Output of a DFT surrogate (not simulated directly).

At the ML-r2SCAN level, AgSi [No. 14] shows a solar energy absorption of an opaque layer of 45.4 %. At the ML-r2SCAN level, CaLaNiPd [No. 38] shows a solar energy absorption of an opaque layer of 43.6 %. According to ML-r2SCAN, TiPtSiNi [P4/nmm] has a solar energy absorption of an opaque layer of 45.6 %. At the ML-r2SCAN level, SrPt₂Te [No. 59] shows a solar energy absorption of an opaque layer of 54.2 %. According to ML-r2SCAN, CaNiSn₄ [No. 63] has a solar energy absorption of an opaque layer of 31.1 %. According to ML-r2SCAN, Y7Sc12Ni [I-42d] has a solar energy absorption of an opaque layer of 43.2 %. At the ML-r2SCAN level, Sr3Ga4C2 [C2/m] shows a solar energy absorption of an opaque layer of 57.8 %. According to ML-r2SCAN, HfNbAs₃ [No. 63] has a solar energy absorption of an opaque layer of 48.0 %. At the ML-r2SCAN level, Ti₉VFe₄Co₂ [No. 131] shows a solar energy absorption of an opaque layer of 42.2 %. At the ML-r2SCAN level, P₅Zn₄In [No. 123] shows a solar energy absorption of an opaque layer of 55.9 %. According to ML-r2SCAN, ScYHfAg [No. 99] has a solar energy absorption of an opaque layer of 40.8 %. According to ML-r2SCAN, Mg2Au3Cu [P4/mmm] has a solar energy absorption of an opaque layer of 16.4 %.